Estimates, from a fitted model

ML-estimated volume modulus [GPa]
Be4Ge2O9Na2 | 85
PdFe8Hf3 | 158
GdAl0.4Si1.6 | 85
Zn3LuBa2O7 | 110
Ir4.94Rh0.06B4 | 306
NdMnAsO0.98F0.02 | 74
Co2Ti4F | 167
Ag5InS2O10 | 66
Mg3Eu6RbH19 | 36.3
Ni2LiP | 124
SmP2BiO8 | 93
Sc4Ni13C4 (space group Cmmm) | 176
NaAg3Rh2O6 | 110
ZrCo4 | 174
Co4ZnZr | 164
Fe3Cr2K2Si6O20 | 100
Pt8NbHf3 | 228
K2PdBr5 | 13.8
Ru2Ti4O | 230
AgMg2SrF7 | 75
orthorhombic Ti0.2Nb0.8FeH1.94 (space group Cmmm) | 172
Au0.22Pd0.78Te2 | 63
KGdO4Si | 89
trigonal Bi2Zn3 (space group P-3m1) | 45.6
EuPd3Hf0.072B0.408 | 132
Al12Te | 71
Cu1.8S0.95Se0.05 | 84
Gd1.94Y0.06O3 | 134
BaFe2Cu9 (space group P6/mmm) | 92
AgNb3O11Tb2 | 156
MnC2OI9H3 | 10.8
Ni5B4 | 227